formula	theory	rigid work of separation [J m⁻²]
monolayer HfSe2 on In(001)	ML-r2SCAN+rVV10	0.4
W(111) contact to 1L Bi2Te3	ML-r2SCAN+rVV10	3.1
monolayer InSe on TiC(100)	ML-r2SCAN+rVV10	0.4
Ga(010) contact to 1L GeSe	ML-r2SCAN+rVV10	1.2
monolayer ZrS3 on Ag(100)	ML-r2SCAN+rVV10	0.8
monolayer WSi2N4 on Au(100)	ML-r2SCAN+rVV10	0.5
Tl(0001) contact to 1L GaTe	ML-r2SCAN+rVV10	0.4
Ni(100) contact to 1L TiS3	ML-r2SCAN+rVV10	3.4
VN(100) contact to 1L WS2	ML-r2SCAN+rVV10	0.6
Al(110) contact to 1L BiOBr	ML-r2SCAN+rVV10	0.3
monolayer PtS2 on TaS2	ML-r2SCAN+rVV10	0.3
NiAl(110) contact to 1L HfSe2	ML-r2SCAN+rVV10	0.5
Cd(10-10) contact to 1L Sb2Te3	ML-r2SCAN+rVV10	0.5
Ti3C2Cl2 contact to 1L MoSe2	ML-r2SCAN+rVV10	0.3
Au(100) contact to 1L BiOCl	ML-r2SCAN+rVV10	0.4
Rh(100) contact to 1L HfS2	ML-r2SCAN+rVV10	2.0
HfTe2 contact to 1L SnS2	ML-r2SCAN+rVV10	0.2
Ni(100) contact to 1L phosphorene	ML-r2SCAN+rVV10	4.2
monolayer MoSi2N4 on HfTe2	ML-r2SCAN+rVV10	0.3
monolayer WSSe (Se side down) on PtTe	ML-r2SCAN+rVV10	0.3
Pt(111) contact to 1L ZrS3	ML-r2SCAN+rVV10	1.4
Au(100) contact to 1L PtTe2	ML-r2SCAN+rVV10	1.1
Cu3Au(111) contact to 1L WSi2N4	ML-r2SCAN+rVV10	0.4
W(111) contact to 1L SnS	ML-r2SCAN+rVV10	4.1